All values below are estimates from a machine-learned model of what the named method would give, not calculations or measurements. Some random noise has been added.

This section concerns Bi on Ge's site next to interstitial Nb in zinc-blende SiGe (F-43m, an ordered alloy), whose association energy (neutral defects, > 0 is attractive) in ML-predicted HSE is about 0.6 eV.
If you need the trap binding energy (last interstitial only, all species neutral, positive if trapped) for silicon-I containing Mn at an interstitial site attached to the Al4V cluster, ML-predicted HSE gives 2.5 eV.
For the binding energy (positive if they attract) (between neutral defects) of a vacancy of O next to Nb on Zn's site in wurtzite ZnO (P63mc), ML-predicted HSE yields 0.6 eV.
The predicted segregation energy per atom (most stable interface position minus a position inside the semiconductor) for an interstitial Ru atom at the junction of Er5Si3 (Mn5Si3 type) and Si(111) (remark: an idealized interface), using ML-predicted r²SCAN, is about -2.3 eV.
The short answer is that the ML-predicted r²SCAN dopant segregation energy (best interface site relative to the semiconductor interior, negative if the interface is preferred) for Ge on the Si sublattice at the boundary between Si(001) and a film of IrO2 (remark: an idealized interface) is 0.27 eV.
The entry for P on S's site next to interstitial Ru in 2H-WS2 (P63/mmc) records the ML-predicted HSE E_bind (neutral defects, energy released on pairing) as 1.88 eV.
Next is Cr on Ge's site next to interstitial W in diamond-cubic Ge (Fd-3m), where ML-predicted HSE puts the pair binding energy for neutral defects (> 0 is attractive) at 2.8 eV.
The ML-predicted HSE number for the binding energy (positive if they attract) (between neutral defects) of the iron–barium complex (Fe_Ge–Ba_Ge) in Ge (germanium) is 1.6 eV.
ML-predicted HSE | Ni at an interstitial site paired with B at an interstitial site (Niᵢ–Bᵢ) in zinc-blende CdTe (F-43m, No. 216) | pair binding energy for neutral pair from neutral constituents (isolated defects minus complex) | 2.0 eV
According to ML-predicted HSE, the capture energy (drop in energy on adding one neutral interstitial to the neutral cluster) for a single Zr interstitial bound to a dopant-vacancy complex of composition Se2V in diamond cubic Si (Fd-3m, no. 227) equals 2.3 eV.
Within ML-predicted HSE, the complex binding energy for neutral pair from neutral constituents (positive = bound) for the complex formed by Pt substituting for Ge and Br substituting for Si (Pt<sub>Ge</sub>–Br<sub>Si</sub>) in zinc-blende Si<sub>0.5</sub>Ge<sub>0.5</sub> (an ordered alloy) comes to 1.8 eV.
The ML-predicted r²SCAN dopant segregation energy (positive if the dopant prefers the semiconductor interior to every interface site) for the SrSi (relaxed from COD 1538529)/Si(110) heterointerface hosting an extra Ta atom between lattice sites (remark: an idealized interface) is -1.73 eV.
